{"formula": "CePt2Br8", "sg": "C2/m", "xc": "ML-r²SCAN+rVV10 shifted to the HSE06 gap", "optical constant n at 589 nm": 2.59}
{"formula": "SrBiAlTiO6", "sg": "R3", "xc": "ML-r²SCAN shifted to the HSE06 gap", "optical constant n at 589 nm": 2.28}
{"formula": "K2RbGaF6", "sg": "Fm-3m", "xc": "ML-r²SCAN shifted to the HSE06 gap+SOC", "optical constant n at 589 nm": 1.41}
{"formula": "KSn(C2O4)F", "sg": "P21/c", "xc": "ML-r²SCAN+rVV10 shifted to the HSE06 gap", "optical constant n at 589 nm": 1.80}
{"formula": "Sr8Ni8O21", "sg": "P1", "xc": "ML-r²SCAN+U shifted to the HSE06 gap", "optical constant n at 589 nm": 2.41}
{"formula": "Hg2W2O7", "sg": "R3m", "xc": "an ML model of an independent-particle absorption spectrum (r²SCAN, shifted to HSE06's gap)", "optical constant n at 589 nm": 2.74}
{"formula": "KSeO2I", "sg": "Pmmn", "xc": "ML-r²SCAN+rVV10 shifted to the HSE06 gap", "optical constant n at 589 nm": 2.29}
{"formula": "Ca2Bi2Si4O13", "sg": "C2/c", "xc": "ML-r²SCAN shifted to the HSE06 gap+SOC", "optical constant n at 589 nm": 1.89}
{"formula": "Ga5Al15O26", "sg": "R-3m", "xc": "ML-r²SCAN shifted to the HSE06 gap", "optical constant n at 589 nm": 1.86}
{"formula": "Cr4SiSn3Te4", "sg": "P213", "xc": "ML-r²SCAN shifted to the HSE06 gap", "optical constant n at 589 nm": 4.49}
{"formula": "Nb2InClO4", "sg": "C2", "xc": "ML-r²SCAN+rVV10 shifted to the HSE06 gap", "optical constant n at 589 nm": 3.19}
{"formula": "Mg2I3Br", "sg": "Pmm2", "xc": "ML-r²SCAN+rVV10 shifted to the HSE06 gap", "optical constant n at 589 nm": 2.02}
{"formula": "PtC10Rh2H8Br2F2", "sg": "P-1", "xc": "ML-r²SCAN+rVV10 shifted to the HSE06 gap", "optical constant n at 589 nm": 2.30}
{"formula": "K4Na9Li3Cu8P8", "sg": "C2/c", "xc": "ML-r²SCAN shifted to the HSE06 gap", "optical constant n at 589 nm": 3.41}
{"formula": "K3CdZn2F9", "sg": "P-3m1", "xc": "ML-r²SCAN+U shifted to the HSE06 gap", "optical constant n at 589 nm": 1.48}
{"formula": "NaTlZnF6", "sg": "P-31c", "xc": "ML-r²SCAN shifted to the HSE06 gap", "optical constant n at 589 nm": 1.52}